Estimates for ideal, clean interfaces

1. VIr3(110)/zinc monoantimonide (100) stack: surrogate r2SCAN+rVV10 (remark: this method failed a lab check: work of separation) work of separation 3 J/m²
2. sodium hydride (100)/BaMg2Sb2(0001) stack: surrogate r2SCAN+rVV10 work of separation 0.5 J/m²
3. VRh3(100)/zinc selenide (100) stack: surrogate r2SCAN+rVV10 (remark: this method failed a lab check: work of separation) work of separation 2.3 J/m²
4. Cu(001) on TiSi2(010) (C49 structure): surrogate r2SCAN+rVV10 (remark: this method has passed no lab check, and failed one on pairs that react) work of separation 3.1 J/m²
5. Ti2AlC(0001)/LaRh2(110) stack: surrogate r2SCAN+rVV10 work of separation 4.2 J/m²
6. copper vanadium selenide (110)/germanium(110) stack: surrogate r2SCAN+rVV10 work of separation 1 J/m²
7. 1T'-MoTe2(001)/cesium hexafluorogermanate (111) stack: surrogate r2SCAN+rVV10 (remark: this method failed a lab check: work of separation) work of separation 0.2 J/m²
8. Fm-3m Ag(100) on Pnma BiCuS2(001): surrogate r2SCAN+rVV10 (remark: this method failed a lab check: work of separation) work of separation 1 J/m²
9. KInTe2(110)/potassium azide (112) stack: surrogate r2SCAN+rVV10 work of separation 0.3 J/m²
10. LuIr2(100)/Zr3Si(100) stack: surrogate r2SCAN+rVV10 work of separation 4.5 J/m²
11. Ta6S(001)/magnesium bromide (0001) stack: surrogate r2SCAN+rVV10 (remark: this method failed a lab check: work of separation) work of separation 0.4 J/m²
12. CuAu(101) bonded to Ta-terminated tungsten carbide-type tantalum nitride (0001): surrogate r2SCAN+rVV10 (remark: this method has passed no lab check, and failed one on pairs that react) work of separation 4.3 J/m²